Surrogate-model predictions

{"compound": "α-Al2O3", "system": "Ga occupying one Al site as a nearest neighbour of the N-on-O substitution", "method": "ML-HSE06", "binding energy associated with Ga_Al(0) + N_O(+4) → Ga_Al–N_O(+4) [eV]": 0.16}